Estimated by a model fitted to DFT

With ML-predicted r2SCAN+rVV10, we obtain for cubic Cs2PtCl6(110) deposited on cubic Ge(111) an interfacial work of separation of 0.5 J/m².
Calculations on tetragonal In(001) deposited on monoclinic Pd5B2(201) with ML-predicted r2SCAN+rVV10 yield an interfacial work of separation of 2.8 J/m².
Calculations on cubic RhSi(111) deposited on cubic LaSn3(100) with ML-predicted r2SCAN+rVV10 yield an interfacial work of separation of 2.7 J/m².
Calculations on Cmc21 Mg2PN3(100) on R-3m NaScO2(0001) with ML-predicted r2SCAN+rVV10 yield an interfacial work of separation of 1.1 J/m².